Calculated results with some random noise added

* ferroelectric orthorhombic HfO2, N on O's site next to a vacancy of O: approximate HSE06 (remark: N_O–v_O(+6) may not be converged; N_O–v_O(+5) may not be converged; a level of N_O–v_O may be missing) +6/+5 ionization level above the VBM 1.14 eV
* theta-Al2O3, one Si atom in place of a host Al atom and a vacancy on the O sublattice on neighbouring sites: approximate HSE06 (remark: Si_Al–v_O(-4) can rearrange into a lower defect; some electrons of Si_Al–v_O(-4) may be the host's own; Si_Al–v_O(-4) may not be converged) transition level above valence band (-1/-4) 6.14 eV